Values estimated by a neural network for materials that may not exist:

ML-r²SCAN with HSE06 band edges gives GdSi2 on top of BAs(110) (remark: this method failed a lab check; 4f levels left out) a barrier height ΦBn of 1.64 eV.
ML-r²SCAN+rVV10 predicts that Y3Mn3CrCu4Se9S2 [Cmcm] (remark: without LO-TO splitting) has a top zone-centre optical mode of 330 cm-1.